Estimates, from a fitted model

Each compound, then its ML-estimated enthalpy of formation [eV/atom]
PbS2 (lead(IV) sulfide) | -0.36
HTaO3 (Pnma) | -2.5
Al2FeCu | -0.26
CaDy2O4 | -3.7
HfAl0.98Zn2.02 (Pm-3m) | -0.40
CaHfAlO4F | -3.7
Au2FeGe | 0.01
MnFe2 | -0.02
RbS4Tc (I41/a) | -0.73
ErTe3B2 | -0.62
TlMgI3 | -1.0
MgGe | -0.21
GaAs3O6 | -1.5
Hf23As6 | -0.64
Hf5Pb3 | -0.36
Zr2CeN4 (Cmcm) | -1.8